A fitted model's guesses (not calculations)

We ran ML-r²SCAN with HSE06 band edges on substitutional N on the Te site in Zn2TeS (space group Cm, monoclinic) (remark: further charges may be stable) and found that its (1-/0) charge transition level above the VBM is 0.03 eV.
We ran ML-r²SCAN with HSE06 band edges on O on N's site in KHf3Si2N7 (space group P-1) (remark: further charges may be stable) and found that its (1-/0) charge transition level above the VBM is 3.41 eV.
When an As vacancy in SbAs3Te6 (space group Cm, monoclinic) is calculated with ML-DD-RSH-CAM (remark: further charges may be stable), the (1-/0) charge transition level above the VBM is 0.00 eV.
We ran ML-DFT-HSE06 on Ag vacancy in Ag2InAlTe4 (space group I-4) (remark: further charges may be stable) and found that its (1-/0) charge transition level above the VBM is 0.04 eV.